These calculated values have been blurred a little, so none is exact.

Question: For a vacancy–oxygen defect pair (Va_Si–O_i) in β-silicon nitride (P6_3/m) (remark: v_Si–O_i(0) can rearrange into a lower defect; v_Si–O_i(-1) can rearrange into a lower defect; v_Si–O_i can rearrange into a lower defect), what is the (0/-) thermodynamic transition level below the conduction band edge in approximate HSE06 hybrid DFT? Answer: 4.3 eV.
For a system consisting of Be on In's site in bixbyite In2O3 (Ia-3), the approximate HSE06 hybrid DFT (0/-) thermodynamic transition level below the conduction band edge is about 1.88 eV.
The approximate HSE06 hybrid DFT result for the (2+/0) thermodynamic transition level below the conduction band edge of a germanium–vacancy defect pair (Ge_Zr–Va_O) in m-zirconium dioxide is about 2.10 eV.
Density functional theory with approximate HSE06 hybrid DFT puts the (+/0) thermodynamic transition level below the conduction band edge for a nitrogen–scandium defect pair (N_O–Sc_Mg) in MgO (magnesium oxide) at 5.09 eV.
Next is an oxygen self-interstitial (O_i) in hexagonal lanthana (remark: the host may rearrange around O_i(+2)), where approximate HSE06 hybrid DFT puts the (2+/0) thermodynamic transition level below the conduction band edge at 4.22 eV.
Our approximate HSE06 hybrid DFT estimate of the (+/0) thermodynamic transition level below the conduction band edge for a vacancy of O next to a vacancy of O in HfSiO4 (I41/amd) is about 2.80 eV.
The value we adopt for the approximate HSE06 hybrid DFT (2-/3-) thermodynamic transition level below the conduction band edge of Sr on Zr's site next to a vacancy of O in monoclinic ZrO2 (P21/c) (remark: at or just beyond a band edge in HSE06) is -0.10 eV.
Approximate HSE06 hybrid DFT (0/-) thermodynamic transition level below the conduction band edge for a nitrogen–tantalum defect pair (N_Se–Ta_W) in 2H-tungsten diselenide: about 1.39 eV.
The approximate HSE06 hybrid DFT value of the (-/3-) thermodynamic transition level below the conduction band edge for a carbon–nitrogen defect pair (C_O–N_O) in α-quartz silica (P3_221) (remark: C_O–N_O(-1) has rearranged away from the named sites; C_O–N_O(-1) may not be converged; C_O–N_O(-3) may not be converged) is 1.65 eV.
The (3+/0) thermodynamic transition level below the conduction band edge that approximate HSE06 hybrid DFT assigns to an aluminum–carbon defect pair (Al_Ga–C_N) in GaN (gallium nitride) is 2.9 eV.
For reference, the approximate HSE06 hybrid DFT (+/0) thermodynamic transition level below the conduction band edge for a germanium–tin defect pair (Ge_C–Sn_C) in cubic C (carbon) (Fd-3m) (remark: Ge_C–Sn_C(+1) may not be converged; Ge_C–Sn_C(0) may not be converged) is 4.04 eV.
With the approximate HSE06 hybrid DFT functional, the (0/2-) thermodynamic transition level below the conduction band edge for a silicon–hydrogen defect pair (Si_As–H_i) in cubic boron arsenide works out to -0.49 eV.
Note that the approximate HSE06 hybrid DFT (2+/0) thermodynamic transition level below the conduction band edge for La on Zr's site next to La on Zr's site in ZrSiO4 (I41/amd) is 6.07 eV.
With the approximate HSE06 hybrid DFT functional, the (+/0) thermodynamic transition level below the conduction band edge for a vacancy–hydrogen defect pair (Va_Ge–H_i) in rutile germania (P4_2/mnm) (remark: the host may rearrange around v_Ge–H_i(+1); the host may rearrange around v_Ge–H_i(0); v_Ge–H_i can rearrange into a lower defect) works out to 2.95 eV.
We report the approximate HSE06 hybrid DFT (2+/0) thermodynamic transition level below the conduction band edge for an oxygen–hydrogen defect pair (O_P–H_i) in GaP (gallium phosphide) as about 1.67 eV.
At the approximate HSE06 hybrid DFT level, the (3-/4-) thermodynamic transition level below the conduction band edge for F on O's site next to Hf on Al's site in α-Al2O3 (R-3c) (remark: some electrons of F_O–Hf_Al(-3) may be the host's own; some electrons of F_O–Hf_Al(-4) may be the host's own) is about -0.06 eV.
